Learned estimates of DFT results for possibly hypothetical materials (not calculations)

ML-r2SCAN, quasi-harmonic to first order run on GdLiZn2 in Cmcm finished: α_V/3 at room temperature (r2SCAN) = 20 ppm/°C
ML-r2SCAN, quasi-harmonic to first order run on trigonal FeAg₃Te₉Mo₃Pt₆ in P3m1 finished: α_V/3 at room temperature (r2SCAN) = 10 ppm/°C
ML-r2SCAN, quasi-harmonic to first order run on cubic B₇PdSi₁₆ in Fm-3m finished: α_V/3 at room temperature (r2SCAN) = 5 ppm/°C
ML-DFT (r2SCAN) run on hexagonal PtN in P-6m2 finished: average linear thermal expansion coefficient at room temperature = 7 ppm/°C
ML-r2SCAN, quasi-harmonic to first order run on trigonal Pd₅As₆ in P-3m1 finished: α_V/3 at room temperature (r2SCAN) = 12 ppm/°C
ML-r2SCAN, quasi-harmonic to first order run on triclinic GdRh(BO₃)₂ in P1 finished: α_V/3 at room temperature (r2SCAN) = 5 ppm/°C
ML-r2SCAN, quasi-harmonic to first order run on Ca5Pd6Sn in Immm finished: α_V/3 at room temperature (r2SCAN) = 19 ppm/°C
ML-DFT (r2SCAN) run on cubic LiTlFe₄O₈ in F-43m finished: average linear thermal expansion coefficient at room temperature = 9 ppm/°C
ML-DFT (r2SCAN) run on tetragonal Sr₂Ti₂Nb₂OCl₂ in I4/mmm finished: average linear thermal expansion coefficient at room temperature = 11 ppm/°C
ML-r2SCAN, quasi-harmonic to first order run on ScInGa2S6 in P31 finished: α_V/3 at room temperature (r2SCAN) = 9 ppm/°C
ML-r2SCAN+rVV10 run on tetragonal ZrGeTe in P4/nmm finished: average linear thermal expansion coefficient at room temperature = 12 ppm/°C
ML-r2SCAN, quasi-harmonic to first order run on delafossite AuAlO₂ in R-3m finished: α_V/3 at room temperature (r2SCAN) = 7 ppm/°C
ML-DFT (r2SCAN) run on orthorhombic BaLa₂O₄ in Cmc2₁ finished: average linear thermal expansion coefficient at room temperature = 11 ppm/°C
ML-r2SCAN, quasi-harmonic to first order run on trigonal BaSr₂O₃ in P-3m1 finished: α_V/3 at room temperature (r2SCAN) = 14 ppm/°C
ML-r2SCAN, quasi-harmonic to first order run on monoclinic GaVO₄ in P2₁/c finished: α_V/3 at room temperature (r2SCAN) = 7 ppm/°C
ML-r2SCAN, quasi-harmonic to first order run on Sr2Ge in Pnma finished: α_V/3 at room temperature (r2SCAN) = 15 ppm/°C